Estimates, from a fitted model

Table. ML-estimated static dielectric constant.
Ta₃Mn₃SeN₁₁ | 21
AlCO₃ | 6.8
SrCaO₂ | 14
TiFeTeS₆ [P3̄1c] | 26
Al₀.₈₅Fe₀.₁₅PPbO₅ | 14
Cl₃CoLi | 6.5
RbLaTa₂S₇ | 30
Ca₄BiB₃O₁₀ | 15
GdNbS₆Sr₂ | 28
Ba₂AlGeN | 25
MgTiNb₂O₈ [P2/c] | 25
Sr₀.₆Ba₁.₄DyNbCe₀.₀₁₈O₆.₀₄ | 38
PbTi₀.₄₆Hf₀.₅₄O₃ | 350
Hf₀.₂₅Zr₀.₂₅Ti₀.₂₅Sn₀.₂₃₇₅Pb₀.₀₁₂₅O₂ | 29
La₂Si₃O₉ | 10
Sr₀.₉₄Ca₀.₀₆CO₃ | 8
Ba₂LaAsO₆ | 20
Sr₅Nb₂Bi₂O₁₅ | 30
LiMgAsO₄ | 7.6
Cu₃As₂O₆ | 8
ZnPbO₃ | 18
ZnLaBiO₄ | 29
Cu₈Mn₂O₅(PO₄)₄ | 9
Sr₂MgZr₂Mn₃O₁₃ | 28